| Crystal | Space group | Functional | Result |
|---|---|---|---|
| tetragonal ScZr₅Ru₄ | P4/mmm | ML-r2SCAN | Drude plasma frequency 2.98 eV |
| YHf11ScN15 | I4/m | an ML model of the bands' velocities (r²SCAN, with PBEsol's spin-orbit correction) | unscreened plasma frequency ωp from the r²SCAN functional 4.79 eV |
| trigonal TiTaMnRu | P3̄m1 | ML-r2SCAN | Drude plasma frequency 3.14 eV |
| tetragonal Ba₂Eu₃Cu₂Mn₂O₁₂ | I4/mmm | ML-r²SCAN+U | Drude plasma frequency 1.37 eV |
| PbSn2Ge | I-42d | ML-r2SCAN | Drude plasma frequency 0.98 eV |
| orthorhombic Pd₁₃Ga₅ | Cmcm | ML-r2SCAN | Drude plasma frequency 3.37 eV |
| rhombohedral La₃Mg₄Cu₆SiRh | R3m | ML-r2SCAN | Drude plasma frequency 3.18 eV |
| Hf12Al3Sn | Pc | ML-r2SCAN | Drude plasma frequency 2.33 eV |
| monoclinic Ta₂SbS₆ | C2/m | ML-r²SCAN+rVV10 | Drude plasma frequency 2.38 eV |
| orthorhombic Zr₄Sc₁₂TiCo₇ | Pmc2₁ | ML-r2SCAN | Drude plasma frequency 1.52 eV |
| monoclinic Ba₃Sc₄Zn₃In₆Ga₂Rh₃ | C2/m | ML-r2SCAN | Drude plasma frequency 2.59 eV |
| tetragonal YCrTi | I4/mmm | ML-r2SCAN | Drude plasma frequency 2.55 eV |